{"formula": "Se2SrZn", "sg": "P-4m2", "case": "Pd_Sr", "xc": "ML-r2SCAN+rVV10 with HSE06 band edges", "remark": "further charges may be stable", "donor level (+/0) above E_v [eV]": 0.39}